Estimates, from a fitted model

# ML-estimated band gap [eV]; ML-estimated melting point [kelvin]; ML-estimated formation enthalpy [eV/atom]
CuBi0.15P0.85OBr2 = 2.20, 600, -0.89
Li2Al2GeTe5.8Se0.2 = 1.19, 940, -0.63
RbH2Br3O9 = 5.15, 470, -0.45
Ba2EuTaO6 = 3.83, 2500, -3.44
NaZnAsS3 = 2.50, 820, -0.74
Bi13O17Br3 = 2.74, 1200, -1.25
In0.05C0.95N = 3.74, 830, 0.44
Y4Ti3O12 = 3.79, 2200, -3.69
Ca0.6Ni0.4O = 2.46, 2100, -2.43
PrNbO4 = 4.52, 2000, -3.39
Tb3PrTe6 = 0.74, 1800, -1.63
CsSn0.8Ge0.2Br3 = 1.88, 720, -1.35
Rb2Pb0.1Sn0.9Br3Cl3 = 2.94, 770, -1.57
Sr3GeSb2Se6.4S1.6 = 1.28, 1100, -1.14
Os0.25Ru0.75O2 = 0.39, 1700, -1.08
Mn2As2RePtO11 = 2.17, 1200, -1.58